Values estimated by a neural network for known or invented materials (not calculations).

We ran ML-r2SCAN+rVV10 on Cu(111) on Sb2O3(100) (valentinite structure) (remark: this method failed a lab check) and found that its work of separation W<sub>sep</sub> is 0.5 J/m^2.
We ran ML-r2SCAN on Ni<sub>2</sub>FAu<sub>4</sub>Ge<sub>3</sub> (#115) and found that its predicted band-gap energy is 0.0 eV.
We ran ML-r2SCAN+rVV10 on C32H28N4TiO8 (P-1) and found that its shear elastic modulus is 7 GPa.
When the (10-10) facet of Ti<sub>6</sub>ZnAl (#187) is calculated with ML-PBEsol, the surface energy γ is 2.1 J/m^2.
When amorphous In<sub>7</sub>Ge<sub>8</sub>Te<sub>76</sub>S<sub>9</sub> (at.%) is calculated with ML-r2SCAN with HSE06's shift (remark: a learned potential made the glass; this method failed a lab check), the predicted E<sub>g</sub> (Tauc) is 0.6 eV.
When a Sb(0001) coating on TiSi-terminated Mn5Si3-structured Ti<sub>5</sub>Si<sub>3</sub>(0001) is calculated with ML-r2SCAN+rVV10 (remark: this method failed a lab check), the work of separation W<sub>sep</sub> is 1.4 J/m^2.
When MnNi<sub>4</sub>Zn (#12) is calculated with ML-r2SCAN, the shear elastic modulus is 76 GPa.
When Cs2MgCaP2 (P-4m2) is calculated with ML-r2SCAN+rVV10, the m<sub>h</sub>* is 1.7 m₀.
When orthorhombic ZrSi(010) on top of tetragonal AlInAs<sub>2</sub>(001) [zincblende (100)] is calculated with ML-r2SCAN+rVV10 (remark: this method failed a lab check), the work of separation W<sub>sep</sub> is 1.3 J/m^2.
We ran ML-HSE06 on Sn<sub>18</sub>H<sub>10</sub>Cl<sub>2</sub>O<sub>2</sub> (#2) and found that its predicted band-gap energy is 0.6 eV.
When a dilute Cu impurity in Zr (#194) is calculated with ML-r2SCAN, the solution energy E<sub>sol</sub> (elemental solute reference) is 0.6 eV.
We ran ML-G0W0 with spin-orbit coupling on GaGeIr3Br10 (P21) and found that its predicted band-gap energy is 2.8 eV.
We ran ML-r2SCAN on TiPtGe (F-43m) (at 300 K) and found that its lattice thermal conductivity without isotope scattering is 29 W/(m·K).
We ran ML-RPBE on the (10-11) facet of Cu<sub>3</sub>Te<sub>8</sub> (#148) and found that its DFT-RPBE adsorption energy E<sub>ads</sub> of Cl is 0.2 eV.
We ran ML-HSE06+D3 on Er<sub>3</sub>Al<sub>5</sub>Se<sub>12</sub> (#115) (remark: 4f levels left out) and found that its predicted band-gap energy is 2.2 eV.
When Au<sub>2</sub>S<sub>3</sub> (#5) is calculated with ML-TASK, the predicted band-gap energy is 1.3 eV.
We ran ML-r2SCAN+rVV10 with HSE06 band edges on a tetragonal TeO<sub>2</sub>(100)/cubic C(100) junction and found that its VBO (TeO<sub>2</sub> relative to C) is -0.6 eV.
We ran ML-r2SCAN on Mg in Cu at 600 K and found that its grain-boundary segregation free energy ΔG<sub>seg</sub> is -0.5 eV.
We ran ML-r2SCAN on amorphous Co57H30Mo13 (remark: a learned potential made the glass) and found that its volumetric mass density is 8.3 g/cm^3.
When amorphous La<sub>31</sub>P<sub>30</sub>Se<sub>39</sub> (at.%) is calculated with ML-r2SCAN+rVV10 (remark: a learned potential made the glass), the formation energy is -1.4 eV atom⁻¹.
We ran an ML model of the study of a defect (r2SCAN, against HSE06's band edges, with one trapped carrier's self-interaction removed) on a Ge<sub>Ga</sub> center in SrNdGaO<sub>4</sub> (#14) (remark: further charges may be stable) and found that its formation energy of the defect with the Fermi level at mid-gap, under growth conditions that favour it is -0.3 eV.
We ran ML-r2SCAN+rVV10 on amorphous (SiO<sub>2</sub>)<sub>0.658</sub>(B<sub>2</sub>O<sub>3</sub>)<sub>0.268</sub>(P<sub>2</sub>O<sub>5</sub>)<sub>0.074</sub> (remark: a learned potential made the glass) and found that its formation energy is -2.7 eV atom⁻¹.
We ran an ML model of the study of a defect (r2SCAN+rVV10, against HSE06's band edges) on a H<sub>i</sub> center in Cs<sub>4</sub>Te<sub>3</sub>Se (#55) (remark: further charges may be stable) and found that its formation energy of the defect with the Fermi level at mid-gap, under growth conditions that favour it is 1.0 eV.
We ran ML-r2SCAN on Co<sub>84</sub>Ga<sub>4</sub>B<sub>12</sub> glass (at.%) (remark: a learned potential made the glass) and found that its formation energy is 0.1 eV atom⁻¹.